Output of a DFT surrogate

At the ML-r²SCAN level, LiCd₂GaSe₄ (space group #38) (T = 300 K) shows a lattice thermal conductivity of 3.5 W/(m K).

According to ML-r²SCAN, wurtzite-stannite Ag₂ZnSiS₄ (T = 300 K) has a lattice thermal conductivity of 1.0 W/(m K).